* MgScF5 [Immm], (001) surface, from the bulk band edges: ML-r²SCAN ionization potential (IP) 10.25 eV
* GaLaO3 [R32], neutral La vacancy, La-rich: ML-r²SCAN energy of formation 13.25 eV
* CsHgAlTe3 [C2/c], (13-2) surface: ML-r²SCAN+rVV10 ionization potential (IP) 4.80 eV
* CuZn(110) coating on MgF2(101): ML-r²SCAN+rVV10 (remark: this method failed a lab check) ideal work of separation (W_sep) 0.44 J/m²
* a-Y0.91Zr0.06Mg0.03Ox: ML-r²SCAN+rVV10 (remark: a learned potential made the glass) ρ 5.08 g/cm³
* Im-3m W(110) on Fm-3m CaO(100): ML-r²SCAN+rVV10 (remark: this method failed a lab check) separation work 1.12 J/m²
* Cu2CdPoS4 [I-42m], Cd on the Cu site: ML-r²SCAN with HSE06 band edges (remark: further charges may be stable) (+/0) CTL above the VBM 1.04 eV
* In7GaAs8 [F-43m], As on the Ga site: ML-r²SCAN+rVV10 with HSE06 band edges (remark: further charges may be stable) (+/0) CTL above the VBM 0.35 eV